About these data: all values are estimated by a machine-learned model of the named method and are neither calculated nor measured. Some random noise has been added.

Our ML-estimated r2SCAN meta-GGA estimate of the segregation energy (minimum dopant energy over interface sites minus its energy within the semiconductor) for an interstitial niobium atom where Pt2Ge meets Si(111) (remark: an idealized interface) is about -2.1 eV.
Modelling an interface holding 1.3e15 carbon atoms per square centimetre between Ta(110) and Al2O3(11-20) (corundum type) (remark: not checked against measurements) with ML-estimated r2SCAN meta-GGA, one finds that the impurity-modified work of separation is 1.4 J m⁻².
The ML-estimated r2SCAN meta-GGA result for the work of separation of a film of Cr(110) on FeB-structured TiB(101) with 2.9 atoms of sulfur per square nanometre at the interface (remark: not checked against measurements) is about 2.1 J m⁻².
Entry for the P–Ag complex (PSi–AgGe) in zinc-blende SiGe (alloy in an ordered configuration): ML-estimated HSE06 hybrid DFT association energy (neutral pair from neutral constituents, isolated defects minus complex) = 1.5 eV.
This section concerns an extra sodium atom between lattice sites at the Cu (fcc)/Si(111) interface (remark: an idealized interface), whose bulk-to-interface transfer energy (dopant energy at the best interface site minus that in the semiconductor) in ML-estimated r2SCAN meta-GGA is -0.3 eV.
The E_b (energy cost of separating the pair) for neutral pair from neutral constituents that ML-estimated HSE06 hybrid DFT assigns to a tungsten–tungsten defect pair (W_i–W_i) in HZO (No. 7, ordered alloy) is 0.9 eV.
The pair binding energy (neutral pair from neutral constituents, positive = bound) that ML-estimated HSE06 hybrid DFT assigns to Ag on Si's site next to Ga on Si's site in zinc-blende SiGe (F-43m, an ordered alloy) is 0.17 eV.
Within ML-estimated HSE06 hybrid DFT, the pairing energy (neutral defects, positive means attraction) for the Ru–Hf complex (Ru_Si–Hf_i) in zinc-blende Si0.5Ge0.5 (ordered alloy) comes to 1.8 eV.
